Crystal  Space group  Case  Functional  Remark  ε(1-/0) − E$_{v}$ [eV]
double perovskite Sr$_{2}$DyTaO$_{6}$  -  Mg replacing Dy  ML-r2SCAN with HSE06 band edges  further charges may be stable; 4f levels left out  1.1
GaTaO$_{4}$  P2/c  H interstitial defect  ML-HSE06  further charges may be stable  4.8
Li2MgO2  P63/mmc  F on O's site  ML-HSE06  further charges may be stable  5.5
MgGa2C2  P-3m1  C vacancy  ML-DD-RSH-CAM  further charges may be stable  1.5
Sr2Pb3O8  P63mc  N on O's site  ML-HSE06  further charges may be stable  1.7
Li3NdI3N  C2/m, No. 12  I antisite on the N site  ML-HSE06  further charges may be stable; 4f levels left out  3.0
Zn$_{3}$BeS$_{4}$  I$\bar{4}$2m  Co replacing Zn  ML-r2SCAN with HSE06 band edges  further charges may be stable  2.9
LiBaAs  P$\bar{6}$m2  Sr replacing Ba  ML-HSE06  further charges may be stable  1.5